These calculated values have been blurred a little, so none is exact.

For Si0.5Ge0.5 on (111) Si with Ga substitution for either Ge or Si at the interface (1.95×10¹⁴ cm⁻²) (remark: the alloy is an ordered stand-in), the segregation energy (from the interior of Si) at the approximate HSE06 hybrid DFT level of theory is -0.4 eV.
With exchange and correlation described by approximate HSE06 hybrid DFT, the valence band offset (Ge less Si) for the Ge-on-Si(110) heterointerface is about 0.88 eV.
Approximate r2SCAN+rVV10 with HSE06 band edges puts the electron barrier from the lower sheet into the upper for monolayer magnesium hydroxide stacked on monolayer cadmium chloride at 2.37 eV.
We report the approximate r2SCAN (Ansatz, on VASP's structure) shift of the electron barrier for Se substituting for Ge in plane 4 (site 3, 1 Ge and 3 Si neighbors) at the a-Ti0.33(Si,Ge)0.67/Si0.5Ge0.5 interface, sample 4 as about -0.43 eV.
With exchange and correlation described by approximate r2SCAN meta-GGA, the migration barrier (in all three dimensions) for Au_{i} diffusion in lanthanum aluminate (LaAlO3) (R-3c, #167, rhombohedral, triply positive) is about 3.4 eV.
Applied to the interface between In0.5Ga0.5P and the GaAs(001) substrate, approximate r2SCAN meta-GGA gives the conduction band offset (In0.5Ga0.5P less GaAs) as 0.2 eV.
With approximate PBE0, the transition level above valence band (+1/0) for a vacancy of Be next to a vacancy of O in wurtzite BeO (P63mc) is 1.7 eV.
The approximate r2SCAN with HSE06 band edges value of the electron barrier for Nb3Pt on H-terminated diamond(001) (remark: this method failed its lab check) is about 4.70 eV.
For the transition level above valence band (-1/-2) for the Si_{Al}-Zr_{Al} associate in aluminum nitride (AlN) (remark: the host may rearrange around Si_Al–Zr_Al(-1); the host may rearrange around Si_Al–Zr_Al(-2)), the approximate PBE0 value is about 5.72 eV.
With approximate r2SCAN meta-GGA, the segregation energy at the deepest site for Ag with Na in solid solution (500 K) is -0.56 eV.
